Estimates, from a fitted model

# ML-estimated κ_L [W/(m K)]; ML-estimated highest phonon frequency [wavenumbers]; ML-estimated linear thermal expansion coefficient [ppm/K]; ML-estimated coefficient of thermal conductivity [W/(m K)]; ML-estimated Debye temperature [kelvins]
Ge₀.₉₅Sn₀.₀₅BiTe₃: 0.57, 245, 15.4, 0.62, 162
EuRhP: 4.90, 321, 12.1, 8.8, 255
Gd0.93Ce0.07PtMg: 2.46, 243, 13.4, 11.7, 207
SrGe7Li12: 1.46, 442, 24.7, 3.71, 357
Ba₄MnCe₃O₁₂ (C2/m): 2.02, 659, 9.1, 2.28, 367
CoPt₀.₈₉Ge₀.₁₁: 3.65, 240, 13.1, 38.7, 314
Ca₄.₃Ni₉.₇Pt₇ (P6̄): 4.54, 268, 12.0, 26.6, 290
Na₂Te₁.₉₅Se₀.₀₅As: 0.479, 240, 30.0, 0.67, 171